Estimated by a model fitted to DFT

At the estimated r2SCAN level, the interstitial Te atom with charge +1 in GeO2 (α-quartz) shows a migration energy of 0.71 eV.